Fm-3m PbS(111) on R-3c NaNO3(10-14) was studied in ML-r2SCAN+rVV10 with HSE06 band edges, where its valence offset (film less substrate) equals 4.12 eV.
the LiBr(100)/MgAl2O4(100) heterojunction was studied in ML-r2SCAN+rVV10 with HSE06 band edges, where its valence offset (film less substrate) equals 1.43 eV.
Within ML-r2SCAN+rVV10 with HSE06 band edges, the CaCN2(01-12)/Ca3WO6(010) heterojunction, coincidence cell 2 is found to have a valence offset (film less substrate) of 1.45 eV.
the Si2N2O(100)/CuInS2(103) heterojunction was studied in ML-r2SCAN+rVV10 with HSE06 band edges, where its valence offset (film less substrate) equals -2.11 eV.
the LaGaO3(110)/HgCdTe2(100) [zincblende (110)] heterojunction was studied in ML-r2SCAN+rVV10 with HSE06 band edges, where its valence offset (film less substrate) equals -2.64 eV.
Within ML-r2SCAN+rVV10 with HSE06 band edges, C2/m SrBi2O4(100) on Fm-3m PbTe(100) is found to have a valence offset (film less substrate) of -1.35 eV.
Within ML-r2SCAN+rVV10 with HSE06 band edges, the PbS(111)/CeO2(110) heterojunction is found to have a valence offset (film less substrate) of 2.65 eV.
the Ag2SiO3(010)/CaS(100) heterojunction was studied in ML-r2SCAN+rVV10 with HSE06 band edges, where its valence offset (film less substrate) equals -0.23 eV.
the CaNb2O6(100)/SrTiO3(110) heterojunction was studied in ML-r2SCAN+rVV10 with HSE06 band edges, where its valence offset (film less substrate) equals 0.00 eV.
Within ML-r2SCAN+rVV10 with HSE06 band edges, the cubic SrZrO3(110)/Se(10-10) heterojunction is found to have a valence offset (film less substrate) of -1.64 eV.
Within ML-r2SCAN+rVV10 with HSE06 band edges, the Nb2O5(100)/Cs2TeCl6(111) heterojunction is found to have a valence offset (film less substrate) of -1.36 eV.
Within ML-r2SCAN+rVV10 with HSE06 band edges, the OsAl2(101)/cubic LaAlO3(110) heterojunction is found to have a valence offset (film less substrate) of 3.90 eV.
Within ML-r2SCAN+rVV10 with HSE06 band edges, the Ca2ZnN2(001)/SiC2N4(111) heterojunction is found to have a valence offset (film less substrate) of 2.70 eV.
Within ML-r2SCAN+rVV10 with HSE06 band edges, the YCuO2(11-22)/Ba5Ta4O15(0001) heterojunction is found to have a valence offset (film less substrate) of 2.53 eV.
Within ML-r2SCAN+rVV10 with HSE06 band edges, the Ca2GeO4(100)/PbI2(0001) [4H polytype] heterojunction, coincidence cell 2 is found to have a valence offset (film less substrate) of 0.55 eV.
Within ML-r2SCAN+rVV10 with HSE06 band edges, I4/mmm KAgO(110) on I41/amd TaBO4(100) is found to have a valence offset (film less substrate) of 1.58 eV.
Pmn21 Cu2HgSiSe4(110) on Pm-3m SrTiO3(100) was studied in ML-r2SCAN+rVV10 with HSE06 band edges, where its valence offset (film less substrate) equals 1.75 eV.
the MgAs4(100)/As2Te3(100) heterojunction was studied in ML-r2SCAN+rVV10 with HSE06 band edges, where its valence offset (film less substrate) equals 0.02 eV.
Within ML-r2SCAN+rVV10 with HSE06 band edges, Pmc21 ScAlN2(100) [wurtzite (11-20)] on Fm-3m HfO2(111) is found to have a valence offset (film less substrate) of 1.65 eV.
the La2Hf2O7(110)/cubic C(111) heterojunction was studied in ML-r2SCAN+rVV10 with HSE06 band edges, where its valence offset (film less substrate) equals -0.76 eV.
Within ML-r2SCAN+rVV10 with HSE06 band edges, the ScAlN2(110) [wurtzite (10-10)]/SrTiO3(100) heterojunction, coincidence cell 2 is found to have a valence offset (film less substrate) of 1.26 eV.
Within ML-r2SCAN+rVV10 with HSE06 band edges, P-4m2 HgCdTe2(001) [zincblende (100)] on R3m GeTe(11-20) is found to have a valence offset (film less substrate) of -0.32 eV.
Within ML-r2SCAN+rVV10 with HSE06 band edges, R-3m Sb2Te3(0001) on Cmce Bi2TeO6(010) is found to have a valence offset (film less substrate) of 2.37 eV.
the Lu2O3(110)/rhombohedral LaAlO3(11-20) heterojunction was studied in ML-r2SCAN+rVV10 with HSE06 band edges, where its valence offset (film less substrate) equals 0.23 eV.
the GdInO3(11-20)/BaSnO3(110) heterojunction was studied in ML-r2SCAN+rVV10 with HSE06 band edges (remark: 4f levels left out), where its valence offset (film less substrate) equals 0.43 eV.
Within ML-r2SCAN+rVV10 with HSE06 band edges, the BaBiO3(001)/SnSe(100) [Pnma] heterojunction is found to have a valence offset (film less substrate) of -0.26 eV.
the YCuS2(100)/MgAl2C2(10-11) heterojunction was studied in ML-r2SCAN+rVV10 with HSE06 band edges, where its valence offset (film less substrate) equals -1.24 eV.
Within ML-r2SCAN+rVV10 with HSE06 band edges, the Ge(111)/CsS(011) heterojunction is found to have a valence offset (film less substrate) of 0.88 eV.
Within ML-r2SCAN+rVV10 with HSE06 band edges, the rhombohedral GeTe(11-20)/SrTiO3(110) heterojunction is found to have a valence offset (film less substrate) of 3.12 eV.
the tetragonal PbTiO3(100)/CaMg2N2(0001) heterojunction was studied in ML-r2SCAN+rVV10 with HSE06 band edges, where its valence offset (film less substrate) equals -1.23 eV.
the rhombohedral BaTiO3(11-20)/Sc2O3(110) heterojunction was studied in ML-r2SCAN+rVV10 with HSE06 band edges, where its valence offset (film less substrate) equals -0.03 eV.
Within ML-r2SCAN+rVV10 with HSE06 band edges, the LaGaO3(001)/hexagonal MoTe2(0001) heterojunction, coincidence cell 2 is found to have a valence offset (film less substrate) of -2.22 eV.